Estimates, from a fitted model

Columns: ML-estimated thermal conductivity λ [W/(m K)]; ML-estimated mean atomic volume [Å³]; ML-estimated Debye temperature [K]; ML-estimated enthalpy of formation from the elements [eV/atom]
IrNa3C6O12 is 1.72, 13.20, 300, -1.51
Hf3Ni3Bi4 is 2.33, 20.1, 240, -0.43
CuTaSeO is 3.03, 14.75, 250, -1.32
ZnGa1.3In0.7S4 is 2.69, 21.8, 300, -0.93
BaS4O13 is 1.37, 14.11, 270, -1.70
BiRb5F8 is 0.67, 21.8, 200, -2.73
Sr0.03Ca0.97P2Pt1.86 is 14.3, 17.20, 240, -0.92
K4Sb2Te5 is 0.65, 39.0, 130, -0.74
Cs0.3K0.7H7C6S2O8 is 1.60, 11.73, 260, -0.79
GdTl4Ni is 19.6, 23.3, 160, -0.24
clinopyroxene CaMgGe2O6 is 5.5, 11.78, 510, -2.59
GePbO2 is 2.68, 16.56, 240, -1.38
Al5Fe5O18Te is 7.0, 9.94, 680, -2.40
Ta1.8Ti0.2PdS6 is 9.5, 19.46, 240, -0.92
Sc0.72Yb1.28Si2O7 is 4.16, 12.17, 540, -3.51
LiY0.7Lu0.3F4 is 4.32, 11.83, 400, -4.05
Pbam Sn2Sr5Sb6 is 0.98, 33.6, 210, -0.87
Bi3Ta3Tl is 3.66, 24.5, 160, -0.02
PbRb4Cl6 is 0.473, 33.9, 150, -1.92
Al2V4O13 is 5.00, 13.65, 480, -2.62
Yb3Ho5Te12 is 0.86, 31.8, 180, -1.54
P21/m Fe3GeO10As2 is 2.87, 12.05, 440, -1.62
Ag3GaP2 is 1.46, 18.10, 230, -0.11
FeNb2Ba2HO9 is 1.44, 12.90, 390, -2.74
Li8Zn8Si3Ge3 is 7.6, 15.77, 390, -0.26
RbLuMo2O8 is 2.35, 16.66, 250, -2.50
Cs2As3 is 0.75, 39.1, 140, -0.52
Zr2Lu2O7 is 1.83, 12.80, 500, -3.80
ILu(WO4)2 is 1.67, 14.31, 270, -2.35
Sc4Zr3Ge5O22 is 4.48, 11.83, 570, -3.02
FeCd3 is 13.8, 18.63, 220, 0.13
SnAg6SrSeS5 is 0.256, 22.2, 190, -0.55